Surrogate-model predictions

m-HfO2, defect pair of a silicon substitutional on oxygen and a barium substitutional on hafnium by ML-estimated HSE06 (remark: shallow levels aren't counted) -> (-2/-3) charge transition level above the VBM 4.3 eV
tetragonal rutile SnO2, defect pair of an yttrium substitutional on tin and a titanium substitutional on tin by ML-estimated HSE06 -> complex binding energy (neutral pair from neutral constituents, energy released on pairing) 0.58 eV
MgO, defect pair of the chromium interstitial and a zirconium substitutional on magnesium by ML-estimated HSE06 (remark: shallow levels aren't counted) -> (0/-1) charge transition level above the VBM 6.43 eV
Si3N4 (space group P6_3/m), interstitial sulfur diffusion, β-phase, charge state +2 by ML-predicted HSE06 -> migration barrier 0.64 eV
low quartz (SiO2), defect pair of the sodium interstitial and a zinc substitutional on silicon by ML-estimated HSE06 -> complex binding energy (neutral pair from neutral constituents, energy released on pairing) 7.3 eV
ZnS (space group F-43m), nitrogen–vacancy pair moving on the sulfur sublattice, zinc-blende, charge state 0 by surrogate r2SCAN -> migration barrier 2.5 eV
cuprite (Cu2O), defect pair of a zinc substitutional on copper and a cadmium substitutional on copper by ML-predicted HSE06 -> complex binding energy ((Cd_Cu–Zn_Cu)⁺² from Cd_Cu⁺¹ + Zn_Cu⁺¹, energy released on pairing) -0.25 eV
hafnon (HfSiO4), defect pair of a lanthanum substitutional on hafnium and an arsenic substitutional on oxygen by estimated HSE06 -> complex binding energy ((As_O–La_Hf)⁺⁵ from As_O⁺⁵ + La_Hf⁰, energy released on pairing) 1.79 eV
InGaZnO4 (space group P2/m), Hf on Zn's site next to P on Ga's site, an ordered alloy by ML-predicted HSE06 -> complex binding energy ((Hf_Zn–P_Ga)⁺⁴ from Hf_Zn⁺² + P_Ga⁺², energy released on pairing) -0.91 eV
ZnSe, defect pair of a selenium vacancy defect and a strontium substitutional on zinc by ML-estimated HSE06 (remark: shallow levels aren't counted) -> (0/-2) charge transition level above the VBM 2.38 eV
GaAs, defect pair of the vanadium interstitial and a tin substitutional on gallium by ML-HSE06 -> complex binding energy ((Sn_Ga–vanadium_i)⁺³ from Sn_Ga⁺¹ + vanadium_i⁺², energy released on pairing) -0.63 eV
ZrSiO4 (space group I4_1/amd), defect pair of a cadmium substitutional on zirconium and an aluminum substitutional on zirconium by ML-predicted HSE06 -> complex binding energy ((Al_Zr–Cd_Zr)⁻² from Al_Zr⁻¹ + Cd_Zr⁻¹, energy released on pairing) 0.16 eV